1. CuSiSeO6 [C2/c]: ML-HSE06 predicted minimum direct energy gap 3.81 eV
2. CaIn2TeSe4 [C2221]: ML-HSE06 predicted minimum direct energy gap 1.21 eV
3. HgSiF6 [R-3]: ML-HSE06 predicted minimum direct energy gap 5.54 eV
4. RbNaMg2As2 [P4mm]: ML-HSE06 predicted minimum direct energy gap 1.66 eV
5. BaSrY2S5 [Pnnm]: ML-r2SCAN predicted minimum direct energy gap 1.96 eV
6. Ba10Zn3Cu2Sb10 [R-3]: ML-r²SCAN+rVV10 predicted minimum direct energy gap 0.48 eV
7. Cs4CeHfSe2O10 [P-1]: ML-r²SCAN+rVV10 predicted minimum direct energy gap 1.77 eV
8. CuSe2O6F2 [P-1]: ML-HSE06 predicted minimum direct energy gap 4.21 eV
9. Sr3Al2PuO9 [P-3m1]: ML-r²SCAN+U predicted minimum direct energy gap 0.96 eV
10. CsRb2NaO2 [Pnnm]: ML-r²SCAN+rVV10 predicted minimum direct energy gap 2.12 eV
11. BaSrLa4H16 [I4/mmm]: ML-HSE06 predicted minimum direct energy gap 2.27 eV
12. Li3TlTh2Se6 [C2/m]: ML-r²SCAN+rVV10 predicted minimum direct energy gap 1.89 eV